All values below are estimates from a machine-learned model of what the named method would give, not calculations or measurements. Some random noise has been added.

As for interstitial Pt in the interfacial region of PtGe/Si(100) (remark: an idealized interface), the segregation energy (negative when the best interface site is more stable than a site inside the semiconductor) with ML-predicted r2SCAN comes out at -1.5 eV.
When interstitial Ru at the junction of Al (fcc) and Si(111) (remark: an idealized interface) is treated with ML-predicted r2SCAN, the interfacial segregation energy (energy at the preferred interface site, taking the semiconductor interior as zero) is -3.4 eV.
Q: What is the ML-predicted r2SCAN segregation energy per atom (most stable interface position minus a position inside the semiconductor) for interstitial Cl located at the Ge(110)/Sb boundary (remark: an idealized interface)? A: -3.3 eV.
Estimated energy of segregation (dopant at the optimal interface site minus dopant in the semiconductor) for a single C interstitial at the interface of Ni3Sn4 on Si(100) (remark: an idealized interface) (ML-predicted r2SCAN): about -2.71 eV.
For the dopant segregation energy (best interface site relative to the semiconductor interior, negative if the interface is preferred) for substitutional Se on the Si site in the interfacial region of V/SiGe(100) (remark: an idealized interface), the ML-predicted r2SCAN value is -3.15 eV.
The predicted segregation energy (final minus initial energy as the dopant leaves the semiconductor interior for the best interface site) for the Ta0.7Ga0.3O2.2/Si(100) interface with a single W interstitial (remark: an idealized interface; a learned potential made the glass), using ML-predicted r2SCAN, is about 0.0 eV.
The ML-predicted r2SCAN segregation energy (final minus initial energy as the dopant leaves the semiconductor interior for the best interface site) for S at an interstitial site at the interface between Mo3Si and Ge(100) (remark: an idealized interface) is -1.96 eV.
If ML-predicted r2SCAN is used for the Cu/Si(111) interface with the N_i defect (remark: an idealized interface), the resulting interface segregation energy (lowest-energy interface site minus semiconductor bulk site) is -1.2 eV.
